Values estimated by a neural network for known or invented materials:

C17H13NO5 (#2); ML-r²SCAN+rVV10; hole effective mass 9.2 m₀